Surrogate-model predictions

formula  theory  remark  work of interfacial separation [J/m²]
film of NdCd(111) on CaGa4O7(100)  ML-r²SCAN+rVV10  this method failed a lab check: work of separation  3.1
Fm-3m ZrN(100) on P4/mcc NbTe4(110)  ML-r²SCAN+rVV10  -  1
film of Cu(100) on InS(010)  ML-r²SCAN+rVV10  this method failed a lab check: work of separation  1.7
film of YGe(001) on PtSn(10-10)  ML-r²SCAN+rVV10  -  2
film of V(100) on TaS3(10-2)  ML-r²SCAN+rVV10  -  3.4
film of Nb2B3(010) on Au(100)  ML-r²SCAN+rVV10  -  3.5
film of NiB(010) on CsHgF3(110)  ML-r²SCAN+rVV10  this method failed a lab check: work of separation  1.1
P21/c Co2Al9(001) on Fm-3m SnTe(100)  ML-r²SCAN+rVV10  this method failed a lab check: work of separation  1.4